# Output of a DFT surrogate for known or invented materials (not calculations)

With ML-r²SCAN, we obtain for NiZn5Ga2 in Pbam an atomic volume of 14.2 Å³ per atom. Calculations on Cu2NiF6 in P21/c with ML-r²SCAN+U yield an atomic volume of 11.4 Å³ per atom. With ML-r²SCANh, we obtain for LaWN3 in Cc an atomic volume of 14.0 Å³ per atom. Calculations on Sc12Ni6Zn in Im-3 with ML-r²SCAN yield an atomic volume of 18.9 Å³ per atom.